Machine-learning estimates, not calculations

According to ML-HSE, the Ge(Si)–V(Si) center in diamond cubic Si in #227 (remark: shallow levels aren't counted) has a charge-state transition level (0/−) referenced to the VBM of 0.71 eV.
At the ML-estimated HSE level, the Mo(Ga)–Si(Ga) center in beta-Ga₂O₃ (remark: shallow levels aren't counted) shows a charge-state transition level (4+/3+) referenced to the VBM of 1.1 eV.
At the ML-HSE level, Re on In's site next to Y on In's site in bixbyite In2O3 in Ia-3 (remark: shallow levels aren't counted) shows a charge-state transition level (4+/3+) referenced to the VBM of 1.28 eV.
At the ML-predicted HSE level, the I(N)–Oᵢ center in β-Si₃N₄ (remark: shallow levels aren't counted) shows a charge-state transition level (2+/0) referenced to the VBM of 1.07 eV.
At the ML-predicted HSE level, the Cuᵢ–Liᵢ center in monoclinic HfO₂ in #14 (remark: shallow levels aren't counted) shows a charge-state transition level (3+/2+) referenced to the VBM of 2.11 eV.
At the ML-HSE level, Bi on Si's site next to Se on Si's site in zinc-blende SiGe in F-43m (an ordered alloy) (remark: shallow levels aren't counted) shows a charge-state transition level (3+/2+) referenced to the VBM of 0.15 eV.
At the ML-estimated HSE level, the Ge(Ga)–Zr(Ga) center in wurtzite GaN (remark: shallow levels aren't counted) shows a charge-state transition level (2+/+) referenced to the VBM of 3.16 eV.
According to surrogate HSE, the Be(Al)–Hf(Al) center in alpha-Al₂O₃ in #167 (remark: shallow levels aren't counted) has a charge-state transition level (2+/+) referenced to the VBM of 0.47 eV.